Estimates, from a fitted model

# ML-estimated electron effective mass [m₀]; ML-estimated fusion temperature [K]
Pb0.91Ge0.09S: 0.14, 1158
Cd1.45In1.1Ti0.1125Sn0.3375O4: 0.22, 1649
Cd1.15In1.7Sn0.1275Pt0.0225O4: 0.22, 1805
K2Pt3S4: 0.9, 1163
Y4PtSe8: 0.51, 1619
Ca0.56Ge0.44Se: 0.40, 1198
SnNiO3: 0.30, 2065
MgGeSb2: 0.074, 771
Ag2B2Se5 (C2/c): 0.61, 769
InBiCuO4 (R-3m): 3.9, 1418
Sr4SSe1.2Te1.8: 0.42, 2019
CsTl4Te2I13: 0.43, 685
Cr0.01In0.99Se: 0.13, 1131
GdGaNi2O5: 0.74, 1924
Mg0.058Cd1.392In1.1Sn0.45O4 (Fd-3m): 0.21, 1751
Si0.96Ga0.04: 0.36, 1380